- SrAg2NiF6 (P21/c): ML-r2SCAN+U shear modulus 17.2 GPa
- B$_{22}$P$_3$Se$_4$(01-12) slab (P-3m1, no. 164), from the bulk band edges: ML-HSE ionization energy 6.29 eV
- Al$_4$CdAs$_4$Se(11-26) slab (R3m, no. 160): ML-r2SCAN+rVV10 surface energy 0.99 J/m2
- MgP4SeS6 (P-3m1): ML-r2SCAN+rVV10 hole mass 1.11 m_e
- ZnRb$_2$Te$_2$ (Ibam, no. 72): ML-G0W0 with spin-orbit coupling predicted band gap 3.56 eV
- BaCl$_2$(1 1 1) slab (Fm-3m, no. 225): ML-r²SCAN surface energy 0.19 J/m2
- AlGaZn$_2$Ba (I-4m2, no. 119), v$_{Al}^{0}$, Al-rich limit: ML-r²SCAN formation energy 1.27 eV
- Ti$_3$MgCs$_{13}$Si$_3$As$_{13}$(1 2 1) slab (I222, no. 23), from the bulk band edges: ML-HSE ionization energy 2.47 eV
- amorphous 61.7SiO$_2$-23.5B$_2$O$_3$-14.8SrO (mol%): ML-r2SCAN with HSE06's shift (remark: a learned potential made the glass; this method failed a lab check) predicted Tauc gap 7.13 eV
- CdBeSe2 (Cmme), (103) surface, from the bulk band edges: ML-HSE ionization energy 6.23 eV
- Ru$_5$Ta$_2$Ge (Pbam, no. 55): ML-r²SCAN bulk modulus 285 GPa
- ZrS3 (P21/m), P on S's site, in the growth that favours it most: ML-r2SCAN+rVV10 with HSE06 band edges (remark: further charges may be stable) formation energy with Fermi level in mid gap 1.63 eV